# Approximate values from a learned model for possibly hypothetical materials

Within ML-r2SCAN+rVV10, the neutral Cu vacancy in GeBiCuTe3 in P21/m (Cu-rich growth conditions) is found to have a defect formation energy of 0.04 eV.
SnScCuS3 in Pnma was studied in ML-DFT-r2SCAN, where its energy of formation equals -1.13 eV/atom.